Machine-learning estimates for known or invented materials (not first-principles results).

When two-layer CrCu2Se4 is calculated with ML-r2SCAN+rVV10 (remark: this method failed a lab check), the work of separation W_sep is 0.354 J/m².